Estimated by a model fitted to DFT

ML-r²SCAN+rVV10 predicts that a film of LaSF(001) on NdSF(001) has an interfacial work of separation of 1.32 J/m².
ML-r²SCAN+rVV10 predicts that a film of YbHg(111) on Cu(110) has an interfacial work of separation of 2.38 J/m².
ML-r²SCAN+rVV10 gives a film of Sb(0001) on LaNi$_2$(100) an interfacial work of separation of 1.51 J/m².
ML-r²SCAN+rVV10 gives Fm-3m InTe(100) on Fm-3m ZrN(100) an interfacial work of separation of 1.18 J/m².
ML-r²SCAN+rVV10 predicts that a film of hexagonal CdS(0001)B on Sb$_2$Te$_2$Se(0001) has an interfacial work of separation of 0.35 J/m².
ML-r²SCAN+rVV10 gives a film of NbRu(101) on Ti$_3$Al(10-10) an interfacial work of separation of 4.36 J/m².
ML-r²SCAN+rVV10 gives a film of Ta(111) on CuBr(111)A (remark: this method failed a lab check: work of separation) an interfacial work of separation of 2.73 J/m².
ML-r²SCAN+rVV10 gives a film of TiAl(001) on IrP$_3$(110) (remark: this method failed a lab check: work of separation) an interfacial work of separation of 4.09 J/m².
ML-r²SCAN+rVV10 gives I-42m Ag2BaGeS4(001) on P3221 CaIr2P2(10-10) an interfacial work of separation of 1.11 J/m².
ML-r²SCAN+rVV10 gives Cr(110)/WSi-terminated W$_5$Si$_3$(110) (remark: this method has passed no lab check, and failed one on pairs that react) an interfacial work of separation of 4.61 J/m².
ML-r²SCAN+rVV10 gives Cu(111)/polar orthorhombic hafnia-type HfO$_2$(210) (remark: this method failed a lab check: a work of adhesion's change between two substrates) an interfacial work of separation of 1.17 J/m².
ML-r²SCAN+rVV10 gives C2/m Lu2Si2O7(010) on Fm-3m ScN(100) an interfacial work of separation of 1.47 J/m².
ML-r²SCAN+rVV10 predicts that a film of LaCuOS(102) on Sr$_2$Nb$_2$O$_7$(010) has an interfacial work of separation of 0.91 J/m².
ML-r²SCAN+rVV10 predicts that Ba(110)/B-terminated Ta$_2$B(001) (remark: this method has passed no lab check, and failed one on pairs that react) has an interfacial work of separation of 2.16 J/m².
ML-r²SCAN+rVV10 predicts that a film of Ti$_2$AlN(0001) on hexagonal ZnS(0001)A [4H polytype] (remark: this method failed a lab check: work of separation) has an interfacial work of separation of 2.24 J/m².
ML-r²SCAN+rVV10 gives a film of CuGaTe$_2$(110) on CsBr(110) an interfacial work of separation of 0.24 J/m².
ML-r²SCAN+rVV10 gives Fm-3m Pt(110) on Pnnm PtO2(100) (remark: this method failed a lab check: work of separation) an interfacial work of separation of 2.79 J/m².
ML-r²SCAN+rVV10 predicts that a film of Sb(0001) on Ag(100) has an interfacial work of separation of 1.06 J/m².
ML-r²SCAN+rVV10 gives a film of WB(001) on Hf(0001) an interfacial work of separation of 5.19 J/m².
ML-r²SCAN+rVV10 gives a film of CaHI(001) on CsPbCl$_3$(100) an interfacial work of separation of 0.25 J/m².
ML-r²SCAN+rVV10 predicts that a film of VH$_2$(110) on ZrN(100) has an interfacial work of separation of 2.32 J/m².
ML-r²SCAN+rVV10 predicts that F-43m ZnSe(110) on P21/c LaTaO4(001) has an interfacial work of separation of 0.74 J/m².
ML-r²SCAN+rVV10 predicts that a film of InAs(110) on WS$_2$(0001) has an interfacial work of separation of 0.24 J/m².
ML-r²SCAN+rVV10 gives a film of K$_2$MgH$_4$(001) on Si(100) an interfacial work of separation of 1.12 J/m².
ML-r²SCAN+rVV10 gives a film of Sr$_4$As$_2$O(001) on CdF$_2$(111) an interfacial work of separation of 0.91 J/m².
ML-r²SCAN+rVV10 predicts that a film of TiSb$_2$(112) on TlCl(110) (remark: this method failed a lab check: work of separation) has an interfacial work of separation of 0.83 J/m².
ML-r²SCAN+rVV10 predicts that F-43m CuI(110) on Pmn21 Cu2ZnSiS4(010) has an interfacial work of separation of 0.46 J/m².
ML-r²SCAN+rVV10 gives a film of CoGe$_2$(111) on Ge(110) (remark: this method failed a lab check: work of separation) an interfacial work of separation of 1.71 J/m².
ML-r²SCAN+rVV10 gives a film of HfTe$_5$(010) on Mg$_2$Si(111) (remark: this method failed a lab check: work of separation) an interfacial work of separation of 0.41 J/m².
ML-r²SCAN+rVV10 predicts that a film of YGa$_2$(0001) on NiAs(10-10) has an interfacial work of separation of 3.01 J/m².
ML-r²SCAN+rVV10 gives a film of Au(111) on OsSb$_2$(010) (remark: this method failed a lab check: work of separation) an interfacial work of separation of 1.5 J/m².
ML-r²SCAN+rVV10 gives a film of ScPt$_3$(100) on CuAl(001) an interfacial work of separation of 5.05 J/m².